These calculated values have been blurred a little, so none is exact

| crystal | case | functional | remark | transition level above valence band (-2/-3) [eV] |
|---|---|---|---|---|
| monoclinic HfO2 | one W atom in place of a host Hf atom with one Si atom in place of a host Hf atom as its nearest neighbour | approximate HSE06 | some electrons of Si_Hf–W_Hf(-3) may be the host's own | 5.08 |